At the ML-r2SCAN meta-GGA level, the Pt$_5$Ga$_3$/zinc sulfide (001) contact shows a γ$_{int}$ of 1.01 J/m2.
According to ML-r2SCAN meta-GGA, the Fe$_3$Pt/CdZnTe$_2$ (001) contact has a γ$_{int}$ of 1.84 J/m2.